# Properties predicted by machine learning for possibly hypothetical materials (not simulated directly)

Ag3Rb4Cl10 [I4/mmm, No. 139]
functional: ML-r2SCAN+rVV10
bulk modulus B_0: 32 GPa

potassium orthovanadate (K3VO4) [P2/c, No. 13], (11-1) facet, from the bulk band edges
functional: ML-HSE06 hybrid DFT
VBM depth below vacuum: 5.2 eV

Ir20Ni6Cu3Al3 [P21/m, No. 11]
functional: ML-r2SCAN meta-GGA
bulk modulus B_0: 287 GPa

Cs4NaAgBi2 [C2/m], (131) surface
functional: ML-r2SCAN meta-GGA
VBM depth below vacuum: 2.2 eV

Pt8Y3Sr (11-20) [P3m1, No. 156]
functional: ML-r2SCAN meta-GGA
work function: 3.9 eV

Cs4H2S [I41/amd, No. 141]
functional: ML-r2SCAN+rVV10
hole mass: 2.6 m_e

Zn2LiCsBr6 [P1, No. 1]
functional: ML-r2SCAN+rVV10
bulk modulus B_0: 14 GPa

Ga2Ge2SeS [P3m1, No. 156], migration of the Ge vacancy, ion charge: 1, path: the easiest
functional: ML-r2SCAN on a learned potential's paths
E_m: 1.1 eV

AlZn2AgS4 [Pmn21, No. 31], temperature: 300
functional: ML-r2SCAN meta-GGA
r2SCAN-BTE orientationally averaged lattice thermal conductivity at 300 K in the isotopically pure limit: 4 W/(m K)

Au4La5 [Cmce, No. 64]
functional: ML-DFT (PBEsol)
enthalpy of formation: -0.7 eV atom⁻¹

InIrLa [P-62m, No. 189], neutral v_La, La-rich
functional: ML-r2SCAN meta-GGA
defect formation energy: 3.8 eV

amorphous Si0.8Sr0.2OxNy (N/(N+O) = 0.2)
functional: ML-r2SCAN+rVV10
remark: a learned potential made the glass
elastic modulus (E): 84 GPa

CdCa5Te6 [C2/m, No. 12], Co_Cd
functional: ML-HSE06 hybrid DFT
remark: further charges may be stable
acceptor level (0/-) above E_v: 1.3 eV

RbCdScSe3 [P21/m], Cd vacancy, in the growth that favours it most
functional: ML-r2SCAN with HSE06 band edges
remark: further charges may be stable
formation energy with the Fermi level at midgap: 0.2 eV

β-(Al0.75Ga0.25)2O3/β-Al0.5In0.25Ga1.25O3 heterojunction, pseudomorphic on β-Ga2O3(010)
functional: an ML model of a dielectric-dependent hybrid + spin-orbit coupling
remark: this method failed a lab check
CBO (β-Al0.5In0.25Ga1.25O3 − β-Al1.5Ga0.5O3): -1.2 eV

Er2Y4Ca18S27 [P-3, No. 147]
functional: ML-r2SCAN meta-GGA
bulk modulus B_0: 61 GPa

Hf6CoZn2 [P-3m1]
functional: ML-r2SCAN meta-GGA
bulk modulus B_0: 119 GPa

Zr2Mo11Ir2C11 [I4/mmm]
functional: ML-r2SCAN meta-GGA
bulk modulus B_0: 319 GPa

Au5Ba2Sb3 (011) [Ibam, No. 72]
functional: ML-DFT (PBEsol)
γ_surf: 0.6 J/m²

bcc chromium, dilute limit of Y doping
functional: ML-r2SCAN meta-GGA
dissolution energy from the elemental solute: 3.2 eV

cubic Cu3NbS4(100) covered by TiO2(100) [P42/mnm], coincidence cell 2
functional: ML-r2SCAN+rVV10
remark: this method failed a lab check
work of separation (WoS): 0.5 J/m²

film of Rh2Ge on CdZnTe2(110)
functional: ML-r2SCAN meta-GGA
γ_int: 0.9 J/m²

amorphous Si0.59Pb0.41O1.59
functional: ML-r2SCAN+rVV10
remark: a learned potential made the glass
formation energy: -2.4 eV atom⁻¹

HgB4P4S [R3m, No. 160]
functional: ML-r2SCAN+rVV10
hole mass: 0.6 m_e